crystal & method & remark & electron barrier [eV] \\
\hline
Cu(111) on a Mg$_3$BN$_3$(10$\bar{1}$0) substrate & ML-r2SCAN+rVV10 with HSE06 band edges & this method failed a lab check & 1.20 \\
LiPb(11$\bar{2}$0) on a GdNbO$_4$(110) substrate, fit 3 & ML-r2SCAN+rVV10 with HSE06 band edges & this method failed a lab check; 4f levels left out & 0.89 \\
AuSn(10$\bar{1}$0) on a ZnAs(001) substrate, fit 3 & ML-r2SCAN+rVV10 with HSE06 band edges & this method failed a lab check & 0.76 \\
P6/mmm AlB2(10-11) on R-3c LaAlO3(11-20) & ML-r2SCAN+rVV10 with HSE06 band edges & this method failed a lab check & 1.04 \\
IrO$_2$(101) on a cubic ZnS(111)B substrate, fit 3 & ML-r2SCAN+rVV10 with HSE06 band edges & this method failed a lab check & 1.91 \\
Pm-3m RuAl(100) on I-42d AgGaS2(101) & ML-r2SCAN+rVV10 with HSE06 band edges & this method failed a lab check & 0.93 \\
Sc$_2$C(01$\bar{1}$1) on a SrZnF$_4$(001) substrate & ML-r2SCAN+rVV10 with HSE06 band edges & this method failed a lab check & 0.76 \\
Pm-3m Ni3Si(111) on Pnnm CaCl2(100) & ML-r2SCAN+rVV10 with HSE06 band edges & this method failed a lab check & 3.23 \\
Ni$_3$Se$_2$(10$\bar{1}$1) on an In$_2$O$_3$(110) substrate & ML-r2SCAN+rVV10 with HSE06 band edges & this method failed a lab check & -0.04 \\
IrO$_2$(110) on a ZnGa$_2$Te$_4$(100) substrate & ML-r2SCAN+rVV10 with HSE06 band edges & this method failed a lab check & 1.17 \\
Pnma TiSi(001) on Ibam Na3AgO2(001) & ML-r2SCAN+rVV10 with HSE06 band edges & this method failed a lab check & 0.36 \\
P-31m Ta2N(10-10) on Pnma LaYO3(100) & ML-r2SCAN+rVV10 with HSE06 band edges & this method failed a lab check & 2.23 \\
I4/mcm W5Si3(110) on R3c ZnSnO3(11-20) & ML-r2SCAN+rVV10 with HSE06 band edges & this method failed a lab check & -0.12 \\
P-6m2 TaN(10-10) on R-3m RbLaS2(10-14) & ML-r2SCAN+rVV10 with HSE06 band edges & this method failed a lab check & 1.87 \\
I4/mmm La2BiO2(101) on F-43m BeTe(110) & ML-r2SCAN+rVV10 with HSE06 band edges & this method failed a lab check & 0.81 \\
AlB2-type YSi$_2$(10$\bar{1}$1) on a Ca$_3$AsN(110) substrate & ML-r2SCAN+rVV10 with HSE06 band edges & this method failed a lab check & 1.33 \\
AuZn(100) on a monoclinic Al$_2$O$_3$(100) substrate & ML-r2SCAN+rVV10 with HSE06 band edges & this method failed a lab check & 2.00 \\
α-W(100) on a CoF$_2$(110) substrate & ML-r2SCAN+rVV10 with HSE06 band edges & this method failed a lab check & 2.51 \\
Nb(100) on a Mg$_2$GeO$_4$(110) substrate, fit 2 & ML-r2SCAN+rVV10 with HSE06 band edges & this method failed a lab check & 1.14 \\
ScAl$_3$(100) on a Ge$_2$ON$_2$(110) substrate & ML-r2SCAN+rVV10 with HSE06 band edges & this method failed a lab check & 0.92 \\
ScAs(100) on a TcP$_3$(100) substrate & ML-r2SCAN+rVV10 with HSE06 band edges & this method failed a lab check & 0.21 \\
Pm-3m TmMg(110) on I4/mmm Ca2ZnN2(001) & ML-r2SCAN+rVV10 with HSE06 band edges & this method failed a lab check; 4f levels left out & 0.45 \\
P63/mmc NbSe2(0001) on F-43m AlAs(100) & ML-r2SCAN+rVV10 with HSE06 band edges & this method failed a lab check & 1.39 \\
Pt(110) on a Ba$_2$NF(0001) substrate & ML-r2SCAN+rVV10 with HSE06 band edges & this method failed a lab check & 1.78 \\